Formula, Symmetry, Case, Theory, Remark, Result
MgAl2SiAs4, I-4, -, ML-r2SCAN+rVV10, -, electron eff. mass (ab plane) 0.34 m_e
monoclinic Ca2P2S6, #14, at T = 300 K, ML-r2SCAN+rVV10, -, % of heat-carrying phonon scattering from 4ph processes 10.2
Y3AsO3, C2/m, -, ML-HSE06 hybrid DFT, -, predicted band gap in the presence of spin-orbit coupling 1.71 eV
RbNaZrO3, C2/c, -, ML-r2SCAN and HSE06, -, sub-bandgap reflectance 0.071
monoclinic CsNp(ClO4)2, #14, -, ML-r2SCAN meta-GGA, -, energy separation to the next valence band of the same spin 0.003 eV
Cs3AlTe3, P21/c, -, ML-r2SCAN meta-GGA, -, predicted direct-gap volume deformation potential a_V -0.93 eV
trigonal DyCoTeO6, #163, -, ML-r2SCAN+U, 4f moments left out, net magnetization 0.007 T
hexagonal ScMgZrRh, #186, -, ML-r2SCAN meta-GGA, -, 550 nm reflectance 49.1 %
monoclinic MgBeSi2N4, #7, -, ML-r2SCAN with spin–orbit coupling, -, spin splitting of the valence band 0.04 meV
monoclinic MoNb5B4 (001), #12, -, ML-r2SCAN meta-GGA, -, average surface stress (f_xx + f_yy)/2 (positive in tension) 2.46 N/m
orthorhombic CaY2O4, #64, -, ML-HSE06 hybrid DFT, -, predicted minimum vertical gap between the valence and conduction bands 4.80 eV
tetragonal SrYCuScO5, #99, -, ML-r2SCAN+U and HSE06, -, maximum polar-mode LO frequency ω_LO 737 1/cm
monoclinic Cs3Ra2GdO6, #12, -, ML-r2SCAN meta-GGA, -, energy distance to the next-lowest conduction band with the same spin orientation 0.50 eV
tetragonal Hf2RhIr5B2, #127, -, ML-r2SCAN meta-GGA, -, d ln M/d ln V 2.73
monoclinic Ra5SrSe6, #12, -, ML-r2SCAN meta-GGA, -, r²SCAN bandgap excluding SOC 2.50 eV
rhombohedral Ni2Mg3, #167, -, ML-r2SCAN meta-GGA, -, elastic stiffness C11 137 GPa
cubic Rb2TaBr6, #225, -, ML-r2SCAN+rVV10, -, density-of-states mass of conduction electrons 2.48 m_e
monoclinic Rb2Sr3Br8, #12, -, ML-r2SCAN shifted to the HSE06 gap with spin–orbit coupling, -, absorption coefficient at 589 nm from direct transitions 0.0 per μm
amorphous Si0.66Ba0.18La0.16O1.74, -, -, ML-r2SCAN+rVV10, a learned potential made the glass, mean bond distance 2.139 angstrom
orthorhombic SrHfTa2C5, #71, -, ML-r2SCAN meta-GGA, -, 633 nm reflectance 41.2 %
monoclinic Ca4(O2)F6, #12, -, ML-r2SCAN+rVV10 shifted to the HSE06 gap, -, real part of the complex refractive index at 589 nm 1.53
CdMgSe2, Cm, at 300 K, ML-r2SCAN meta-GGA, -, median heat-carrier speed 1.89 km s⁻¹
IrPtSi3, I4mm, -, ML-r2SCAN meta-GGA, -, imaginary part of the interband dielectric function at 5 eV 11.6
Hf3MgMo4O19, P21/c, -, ML-r2SCAN+U and HSE06, -, elastic stiffness C44 36.0 GPa